Estimates for ideal, clean interfaces

Crystal	Theory	Remark	Ideal work of separation (W_sep) [J/m²]
P-3m1 Ag2BaS2(10-11) on Pmn21 Ag3PSe4(110)	ML-r2SCAN+rVV10	-	0.48
Pmn21 Ag3PS4(010) on I4/mmm Bi2O2Se(101)	ML-r2SCAN+rVV10	-	0.43
Pt3Ge2(001) on top of Nb3Au(111)	ML-r2SCAN+rVV10	-	3.96
Ir(100) on top of MoO3(100)	ML-r2SCAN+rVV10	this method failed a lab check: work of separation	1.29
PbTi3O7(100) on top of BaF2(111)	ML-r2SCAN+rVV10	-	0.54
Cmcm ZrSi2(021) on Pm-3m YAg(110)	ML-r2SCAN+rVV10	-	2.51
I41md NbP(101) on Cmcm CsCuO(110)	ML-r2SCAN+rVV10	this method failed a lab check: work of separation	0.55
HoTl(110) on top of Rb2P3(111)	ML-r2SCAN+rVV10	this method failed a lab check: work of separation	0.99
NiMnSb(110) on top of Ta(100)	ML-r2SCAN+rVV10	-	3.46
Pd13Te3(100) on top of V(100)	ML-r2SCAN+rVV10	-	4.51
Mo2C(101) on top of CaMg2N2(0001)	ML-r2SCAN+rVV10	this method failed a lab check: work of separation	2.4
Au(110) on top of Ni3Se2(01-12)	ML-r2SCAN+rVV10	-	1.21